Surrogate-model predictions

Calculations on Fd-3m YIr2(100) with a Fd-3m LaRu2(100) overlayer with surrogate r²SCAN+rVV10 yield a work per unit area to separate the interface into two free surfaces of 4.36 J m-2.
Calculations on Cmcm ScGe(010) with a P-6m2 ZrTe(10-10) overlayer with surrogate r²SCAN+rVV10 yield a work per unit area to separate the interface into two free surfaces of 1.41 J m-2.
With surrogate r²SCAN+rVV10, we obtain for Fddd TiSi2(111) with a P4/mmm NbIr(110) overlayer a work per unit area to separate the interface into two free surfaces of 4.15 J m-2.
With surrogate r²SCAN+rVV10, we obtain for P63/mmc VP(10-10) on I4/mmm Rb2HgO2(001) (remark: this method failed a lab check: work of separation) a work per unit area to separate the interface into two free surfaces of 0.31 J m-2.
Calculations on Fm-3m Co(110) with a P6/mmm ZrB2(10-11) overlayer with surrogate r²SCAN+rVV10 yield a work per unit area to separate the interface into two free surfaces of 3.53 J m-2.
Calculations on Pnma GdScO3(100) with a Fm-3m LaMg3(100) overlayer with surrogate r²SCAN+rVV10 (remark: this method failed a lab check: work of separation) yield a work per unit area to separate the interface into two free surfaces of 1.52 J m-2.
With surrogate r²SCAN+rVV10, we obtain for Pnma HfSi(210) on P4/mmm TiAlN2(001) [rock salt (100)] a work per unit area to separate the interface into two free surfaces of 2.17 J m-2.
Calculations on Fd-3m Ge(110) on I4/mmm Li2CN2(101) with surrogate r²SCAN+rVV10 yield a work per unit area to separate the interface into two free surfaces of 0.53 J m-2.
Calculations on P4/nmm BiOBr(001) with a Pm-3m BaMoO3(110) overlayer with surrogate r²SCAN+rVV10 (remark: this method failed a lab check: work of separation) yield a work per unit area to separate the interface into two free surfaces of 0.54 J m-2.
Calculations on P-3m1 HfSe2(0001) with a P21/c Co2Al9(101) overlayer with surrogate r²SCAN+rVV10 (remark: this method failed a lab check: work of separation) yield a work per unit area to separate the interface into two free surfaces of 0.95 J m-2.
Calculations on I4/mmm Hf3Te2(001) with a Pm-3m BaNbO3(100) overlayer with surrogate r²SCAN+rVV10 yield a work per unit area to separate the interface into two free surfaces of 0.85 J m-2.
With surrogate r²SCAN+rVV10, we obtain for P63mc CuI(10-10) with a Cmcm Fe3Al2Si4(010) overlayer (remark: this method failed a lab check: work of separation) a work per unit area to separate the interface into two free surfaces of 1.34 J m-2.